These calculated values have been blurred a little, so none is exact

At the approximate HSE06 level, the Al_Hf-F_O complex in HfZrO4 in Pc (an ordered alloy) (remark: the host may rearrange around Al_Hf(+1)) shows a binding energy (positive if they attract) (Fermi level at the host's own trapped hole's level) of 0.09 eV.
At the approximate HSE06 level, the Sc_Si-Sc_Si pair in 4H-SiC shows an energy released by the reaction Sc_Si(-1) + Sc_Si(0) → Sc_Si–Sc_Si(-1) of 0.09 eV.
At the approximate HSE06 level, the 1NN complex of N substituting for O with Be on the Ga sublattice in monoclinic Ga2O3 shows a binding energy for all-neutral constituents of 1.28 eV.
At the approximate HSE06 level, the Cl_O-Zn_Al pair in α-Al2O3 (remark: the host may rearrange around Cl_O(-1)) shows a pair binding energy for a Fermi level at the conduction band's bottom of 0.04 eV.
According to approximate HSE06, a nearest-neighbor pair of an oxygen vacancy and a vacancy on the oxygen site in polar orthorhombic HfO2 in Pca21 has a binding energy with the Fermi level at mid-gap of 0.05 eV.
At the approximate HSE06 level, the Ti vacancy adjacent to one Nb atom in place of a host Ti atom in rutile TiO2 (remark: sensitive to the host's soft mode) shows a binding energy when E_F lies at mid-gap of 0.35 eV.
According to approximate HSE06, the 1NN complex of Cu occupying one Ga site with one Ga atom in place of a host As atom in zinc-blende GaAs (remark: Cu_Ga–Ga_As can rearrange into a lower defect) has an energy lowering upon pairing, Cu_Ga(-1) + Ga_As(-1) → Cu_Ga–Ga_As(-2) of 1.02 eV.
At the approximate HSE06 level, the nearest-neighbour configuration of the B_Mg substitutional defect and the Mg vacancy in rock-salt MgO shows a binding energy for B_Mg(+1) + v_Mg(-2) → B_Mg–v_Mg(-1) of 1.9 eV.
At the approximate HSE06 level, interstitial H beside a missing B atom in cubic BN shows a binding energy of the pair in charge state -1 of 6.86 eV.
At the approximate HSE06 level, a vacancy left by a missing Al atom and a single Hf atom replacing Al side by side in wurtzite AlN in P63mc (remark: v_Al can rearrange into a lower defect) shows a neutral complex dissociation energy of 4.06 eV.
According to approximate HSE06, a complex of C substituting for As and a H interstitial in zinc-blende AlAs in F-43m has a binding energy (Fermi level at mid-gap) of 1.67 eV.
At the approximate HSE06 level, Ga on Cd's site next to interstitial H in zinc-blende CdTe in F-43m shows a pair binding energy at total charge +2 of -0.1 eV.
At the approximate HSE06 level, In at a Sn site paired with a Na atom occupying a Sn site in α-SnO in P4/nmm shows a binding energy (Fermi level at the valence band's top) of 0.34 eV.
According to approximate HSE06, Sn at a Si site paired with a F_i interstitial in α-quartz SiO2 (remark: Sn_Si–F_i can rearrange into a lower defect; F_i can rearrange into a lower defect) has a binding energy, neutral complex from neutral partners of 0.45 eV.
According to approximate HSE06, interstitial O immediately neighbouring one Hf atom in place of a host Zr atom in monoclinic ZrO2 has an energy gain upon Hf_Zr(0) + O_i(-2) → Hf_Zr–O_i(-2) of -0.19 eV.
At the approximate HSE06 level, a complex of a vacancy on the B site and a H atom at an interstitial site in zinc-blende BAs shows a Fermi-level-dependent binding energy at the valence band's top of 2.11 eV.